Predictions of a model fitted to DFT for known or invented materials

With ML-DFT (PBEsol), we obtain for BaNbV2Sb2Rh5 [Cm] a predicted band gap of 0.0 eV.
Calculations on a Nb(110) coating on Hf-ended aluminium diboride-structured HfB2(0001) with ML-r²SCAN+rVV10 (remark: this method failed a lab check) yield a work of separation of 4.5 J/m2.